Surrogate-model predictions for materials that may not exist (not calculations)

Li11 P5 Ti1 (space group R3̄m, #166) was studied in ML-r2SCAN+rVV10, where its electron effective mass m* equals 1.16 mₑ.